According to ML-HSE06, on the structure from r²SCAN+U, Ba2ZrMoO6 (I4/mmm) has an electronic permittivity of 5.01.
At the ML-hybrid DFT (HSE06) level, Y3PdO6 (R-3) shows an electronic permittivity of 4.44.